Machine-learning estimates for possibly hypothetical materials (not calculations):

[ML-r2SCAN+rVV10] a-Ga₅₈Se₇Si₃₅ (remark: a learned potential made the glass): formation energy E_f = 0.09 eV per atom
[ML-r2SCAN with HSE06 band edges] Pt₂Ge/AlN (0001) (remark: this method failed a lab check): φBn = 3.07 eV